Surrogate-model predictions

Calculations on R-3m Sb(0001) on top of I4/mcm BaTe2(100) with ML-estimated r2SCAN+rVV10 (remark: this method failed a lab check: work of separation) yield an ideal work of separation of 0.4 J m-2.
With ML-estimated r2SCAN+rVV10, we obtain for I4/mmm OsAl2(101) on top of P42/mnm FeGa3(101) an ideal work of separation of 3.6 J m-2.
With ML-estimated r2SCAN+rVV10, we obtain for a La(111) coating on Ga2O3(0001) (corundum type) (remark: this method failed a lab check: a work of adhesion's change between two substrates) an ideal work of separation of 2.5 J m-2.
Calculations on a Pt(001) coating on scheelite-structured BaWO4(101) with ML-estimated r2SCAN+rVV10 (remark: this method failed a lab check: a work of adhesion's change between two substrates) yield an ideal work of separation of 0.7 J m-2.
With ML-estimated r2SCAN+rVV10, we obtain for P63/mmc Ti2GaN(10-11) on top of P6/mmm MgB2(10-10) an ideal work of separation of 3.6 J m-2.
Calculations on a Hf(0001) coating on rock salt-structured KCl(110) with ML-estimated r2SCAN+rVV10 (remark: this method failed a lab check: a work of adhesion's change between two substrates) yield an ideal work of separation of 0.7 J m-2.
With ML-estimated r2SCAN+rVV10, we obtain for P6/mmm HfB2(0001) on top of R-3c Al2O3(0001) (remark: this method failed a lab check: work of separation) an ideal work of separation of 1.8 J m-2.
With ML-estimated r2SCAN+rVV10, we obtain for R3m RbIO3(11-20) on top of Fd-3m MgAl2O4(110) an ideal work of separation of 1 J m-2.
Calculations on Pm-3m Ti3InN(100) on top of Fd-3m Ge(111) with ML-estimated r2SCAN+rVV10 (remark: this method failed a lab check: work of separation) yield an ideal work of separation of 2.3 J m-2.
With ML-estimated r2SCAN+rVV10, we obtain for Pnma Cr3C2(001) on top of Pm-3m Ni3Ge(100) an ideal work of separation of 5.4 J m-2.
With ML-estimated r2SCAN+rVV10, we obtain for a Nb(110) coating on rock salt-structured ScN(001) (remark: this method failed its lab check) an ideal work of separation of 2.1 J m-2.
With ML-estimated r2SCAN+rVV10, we obtain for a Pb(001) coating on GeO2(101) (rutile type) (remark: this method failed a lab check: a work of adhesion's change between two substrates) an ideal work of separation of 0.7 J m-2.
With ML-estimated r2SCAN+rVV10, we obtain for a Cu3Au(111) coating on rock salt-structured HfN(001) (remark: this method has passed no lab check, and failed one on pairs that react) an ideal work of separation of 2.7 J m-2.
Calculations on P21/c Pd7Se2(10-1) on top of P4/nmm BiOCl(001) with ML-estimated r2SCAN+rVV10 (remark: this method failed a lab check: work of separation) yield an ideal work of separation of 0.6 J m-2.
With ML-estimated r2SCAN+rVV10, we obtain for Pnma PtSi(011) on P63/mmc WSe2(0001) (remark: this method failed a lab check: work of separation) an ideal work of separation of 0.6 J m-2.
Calculations on P-3m1 TiSe2(0001) on F-43m TmNiSb(110) with ML-estimated r2SCAN+rVV10 (remark: this method failed a lab check: work of separation) yield an ideal work of separation of 1.3 J m-2.
With ML-estimated r2SCAN+rVV10, we obtain for I4/mmm NbPd3(101) on top of C2/c Nb2O5(100) (remark: this method failed a lab check: work of separation) an ideal work of separation of 2.7 J m-2.
With ML-estimated r2SCAN+rVV10, we obtain for P63/mmc Os(10-10) on top of P6/mmm ThNi2(10-10) an ideal work of separation of 5.3 J m-2.
Calculations on P4/mmm NbRu(101) on top of Pm-3m LuMg(100) with ML-estimated r2SCAN+rVV10 yield an ideal work of separation of 3.4 J m-2.
Calculations on Fd-3m YRh2(100) on P63/mmc WB2(0001) with ML-estimated r2SCAN+rVV10 yield an ideal work of separation of 4.5 J m-2.
With ML-estimated r2SCAN+rVV10, we obtain for I41/amd YSi2(101) on Pna21 ZnGeN2(010) (remark: this method failed a lab check: work of separation) an ideal work of separation of 2.1 J m-2.
Calculations on Pm-3m YMg(100) on I-42d CuGaSe2(110) with ML-estimated r2SCAN+rVV10 (remark: this method failed a lab check: work of separation) yield an ideal work of separation of 2.9 J m-2.
With ML-estimated r2SCAN+rVV10, we obtain for Cmcm Pd3S(110) on top of Fm-3m TaN(100) an ideal work of separation of 2.5 J m-2.
Calculations on Fm-3m Au(111) on R-3m RbErO2(10-14) with ML-estimated r2SCAN+rVV10 (remark: this method failed a lab check: work of separation) yield an ideal work of separation of 0.8 J m-2.